ML-HSE06 + SOC predicts that the Ge₀.₈₇₅Si₀.₁₂₅–AlAs heterointerface, coherently strained to (110)-oriented GaAs (remark: this method failed a lab check) has a valence band offset E_v(Si₀.₁₂₅Ge₀.₈₇₅) − E_v(AlAs) of 1.19 eV.
ML-HSE06 + SOC predicts that the In₀.₅Ga₀.₅As₀.₈₇₅P₀.₁₂₅–GaSb₀.₁₈₇₅As₀.₈₁₂₅ heterointerface, coherently strained to (001)-oriented GaSb (remark: this method failed a lab check) has a valence band offset E_v(In₀.₅Ga₀.₅As₀.₈₇₅P₀.₁₂₅) − E_v(GaAs₀.₈₁₂₅Sb₀.₁₈₇₅) of -0.27 eV.
ML-HSE06 + SOC gives the In₀.₅Ga₀.₅As₀.₉₃₇₅P₀.₀₆₂₅–GaAs heterointerface, coherently strained to (001)-oriented AlAs (remark: this method failed a lab check) a valence band offset E_v(In₀.₅Ga₀.₅As₀.₉₃₇₅P₀.₀₆₂₅) − E_v(GaAs) of 0.14 eV.
ML-HSE06 + SOC gives the Ga₀.₁₈₇₅In₀.₈₁₂₅P–CdS heterointerface, coherently strained to (110)-oriented InP (remark: this method failed a lab check) a valence band offset E_v(In₀.₈₁₂₅Ga₀.₁₈₇₅P) − E_v(CdS) of 0.97 eV.
ML-HSE06 + SOC predicts that the Cd₀.₄₃₇₅Mg₀.₅₆₂₅Se₀.₆₂₅Te₀.₃₇₅–AlSb heterointerface, coherently strained to (001)-oriented In₀.₀₆₂₅Al₀.₉₃₇₅Sb (remark: this method failed a lab check) has a valence band offset E_v(Cd₀.₄₃₇₅Mg₀.₅₆₂₅Se₀.₆₂₅Te₀.₃₇₅) − E_v(AlSb) of -1.17 eV.
ML-HSE06 + SOC gives the Ge₀.₁₈₇₅Si₀.₈₁₂₅–Al₀.₆₂₅In₀.₃₇₅P heterointerface, coherently strained to (001)-oriented Si₀.₅Ge₀.₅ (remark: this method failed a lab check) a valence band offset E_v(Si₀.₈₁₂₅Ge₀.₁₈₇₅) − E_v(In₀.₃₇₅Al₀.₆₂₅P) of 0.62 eV.
ML-HSE06 + SOC predicts that the GaSb₀.₉₃₇₅As₀.₀₆₂₅–In₀.₅₆₂₅Al₀.₄₃₇₅As₀.₅₆₂₅P₀.₄₃₇₅ heterointerface, coherently strained to (110)-oriented In₀.₈₇₅Ga₀.₁₂₅P (remark: this method failed a lab check) has a valence band offset E_v(GaAs₀.₀₆₂₅Sb₀.₉₃₇₅) − E_v(In₀.₅₆₂₅Al₀.₄₃₇₅As₀.₅₆₂₅P₀.₄₃₇₅) of 1.33 eV.
ML-HSE06 + SOC predicts that the In₀.₃₁₂₅Ga₀.₆₈₇₅As₀.₃₇₅P₀.₆₂₅–Ga₀.₀₆₂₅Al₀.₉₃₇₅As heterointerface, coherently strained to (001)-oriented Si₀.₂₅Ge₀.₇₅ (remark: this method failed a lab check) has a valence band offset E_v(In₀.₃₁₂₅Ga₀.₆₈₇₅As₀.₃₇₅P₀.₆₂₅) − E_v(Al₀.₉₃₇₅Ga₀.₀₆₂₅As) of 0.29 eV.
ML-HSE06 + SOC predicts that the Ge₀.₇₁₈₇₅Si₀.₂₈₁₂₅–Ge₀.₅₃₁₂₅Si₀.₄₆₈₇₅ heterointerface, coherently strained to (001)-oriented Si (remark: this method failed a lab check) has a valence band offset E_v(Si₀.₂₈₁₂₅Ge₀.₇₁₈₇₅) − E_v(Si₀.₄₆₈₇₅Ge₀.₅₃₁₂₅) of 0.20 eV.
ML-HSE06 + SOC gives In0.0625Al0.9375As/InP on GaSb(110) (remark: this method failed a lab check) a valence band offset E_v(In₀.₀₆₂₅Al₀.₉₃₇₅As) − E_v(InP) of 0.10 eV.
ML-HSE06 + SOC gives the Al₀.₇₅In₀.₂₅Sb–Al₀.₉₃₇₅In₀.₀₆₂₅As heterointerface, coherently strained to (001)-oriented InP (remark: this method failed a lab check) a valence band offset E_v(In₀.₂₅Al₀.₇₅Sb) − E_v(In₀.₀₆₂₅Al₀.₉₃₇₅As) of 1.02 eV.
ML-HSE06 + SOC gives the AlAs–Al₀.₂₅Ga₀.₇₅As₀.₆₈₇₅Sb₀.₃₁₂₅ heterointerface, coherently strained to (001)-oriented GaAs (remark: this method failed a lab check) a valence band offset E_v(AlAs) − E_v(Al₀.₂₅Ga₀.₇₅As₀.₆₈₇₅Sb₀.₃₁₂₅) of -0.96 eV.
ML-HSE06 + SOC predicts that the GaP₀.₈₇₅As₀.₁₂₅–In₀.₃₇₅Al₀.₅Ga₀.₁₂₅As₀.₈₇₅P₀.₁₂₅ heterointerface, coherently strained to (001)-oriented GaAs (remark: this method failed a lab check) has a valence band offset E_v(GaAs₀.₁₂₅P₀.₈₇₅) − E_v(In₀.₃₇₅Al₀.₅Ga₀.₁₂₅As₀.₈₇₅P₀.₁₂₅) of -0.04 eV.
ML-HSE06 + SOC gives the In₀.₇₅Ga₀.₂₅As₀.₃₇₅P₀.₆₂₅–Zn₀.₉₃₇₅Hg₀.₀₆₂₅Se heterointerface, coherently strained to (001)-oriented GaAs (remark: this method failed a lab check) a valence band offset E_v(In₀.₇₅Ga₀.₂₅As₀.₃₇₅P₀.₆₂₅) − E_v(Hg₀.₀₆₂₅Zn₀.₉₃₇₅Se) of 0.67 eV.
ML-HSE06 + SOC gives the In₀.₁₈₇₅Al₀.₆₈₇₅Ga₀.₁₂₅N–Ga₀.₉₃₇₅Al₀.₀₆₂₅N heterointerface, coherently strained to (0001)-oriented AlN (remark: this method failed a lab check) a valence band offset E_v(In₀.₁₈₇₅Al₀.₆₈₇₅Ga₀.₁₂₅N) − E_v(Al₀.₀₆₂₅Ga₀.₉₃₇₅N) of -0.22 eV.
ML-HSE06 + SOC predicts that the GaAs–Zn₀.₈₁₂₅Mg₀.₁₈₇₅S₀.₈₇₅Te₀.₁₂₅ heterointerface, coherently strained to (001)-oriented AlP (remark: this method failed a lab check) has a valence band offset E_v(GaAs) − E_v(Zn₀.₈₁₂₅Mg₀.₁₈₇₅S₀.₈₇₅Te₀.₁₂₅) of 1.27 eV.
ML-HSE06 + SOC predicts that GaAs0.1875P0.8125/In0.3125Al0.125Ga0.5625P on GaAs(110) (remark: this method failed a lab check) has a valence band offset E_v(GaAs₀.₁₈₇₅P₀.₈₁₂₅) − E_v(In₀.₃₁₂₅Al₀.₁₂₅Ga₀.₅₆₂₅P) of 0.23 eV.
ML-HSE06 + SOC gives the Ga₀.₅In₀.₅P–Al₀.₈₇₅Ga₀.₁₂₅As₀.₇₅Sb₀.₂₅ heterointerface, coherently strained to (001)-oriented InP (remark: this method failed a lab check) a valence band offset E_v(In₀.₅Ga₀.₅P) − E_v(Al₀.₈₇₅Ga₀.₁₂₅As₀.₇₅Sb₀.₂₅) of -0.16 eV.
ML-HSE06 + SOC predicts that Al0.5Ga0.5N/In0.125Al0.875N on GaN(0001) (remark: this method failed a lab check) has a valence band offset E_v(Al₀.₅Ga₀.₅N) − E_v(In₀.₁₂₅Al₀.₈₇₅N) of 0.11 eV.
ML-HSE06 + SOC gives the GaP₀.₁₈₇₅As₀.₈₁₂₅–Al₀.₂₅Ga₀.₇₅As₀.₆₂₅Sb₀.₃₇₅ heterointerface, coherently strained to (001)-oriented GaAs (remark: this method failed a lab check) a valence band offset E_v(GaAs₀.₈₁₂₅P₀.₁₈₇₅) − E_v(Al₀.₂₅Ga₀.₇₅As₀.₆₂₅Sb₀.₃₇₅) of -0.49 eV.
ML-HSE06 + SOC predicts that In0.25Ga0.75Sb/In0.75Al0.25As0.6875Sb0.3125 on InAs(110) (remark: this method failed a lab check) has a valence band offset E_v(In₀.₂₅Ga₀.₇₅Sb) − E_v(In₀.₇₅Al₀.₂₅As₀.₆₈₇₅Sb₀.₃₁₂₅) of 0.56 eV.
ML-HSE06 + SOC predicts that the In₀.₄₃₇₅Ga₀.₅₆₂₅As₀.₃₇₅Sb₀.₆₂₅–Al₀.₃₁₂₅Ga₀.₆₈₇₅As₀.₈₁₂₅Sb₀.₁₈₇₅ heterointerface, coherently strained to (001)-oriented InP (remark: this method failed a lab check) has a valence band offset E_v(In₀.₄₃₇₅Ga₀.₅₆₂₅As₀.₃₇₅Sb₀.₆₂₅) − E_v(Al₀.₃₁₂₅Ga₀.₆₈₇₅As₀.₈₁₂₅Sb₀.₁₈₇₅) of 0.55 eV.
ML-HSE06 + SOC gives the GaSb₀.₁₈₇₅As₀.₈₁₂₅–GaSb₀.₄₃₇₅As₀.₅₆₂₅ heterointerface, coherently strained to (110)-oriented GaP (remark: this method failed a lab check) a valence band offset E_v(GaAs₀.₈₁₂₅Sb₀.₁₈₇₅) − E_v(GaAs₀.₅₆₂₅Sb₀.₄₃₇₅) of -0.30 eV.
ML-HSE06 + SOC gives the Ga₀.₅₆₂₅In₀.₄₃₇₅As–In₀.₈₇₅Ga₀.₁₂₅As₀.₁₂₅P₀.₈₇₅ heterointerface, coherently strained to (001)-oriented InP (remark: this method failed a lab check) a valence band offset E_v(In₀.₄₃₇₅Ga₀.₅₆₂₅As) − E_v(In₀.₈₇₅Ga₀.₁₂₅As₀.₁₂₅P₀.₈₇₅) of 0.36 eV.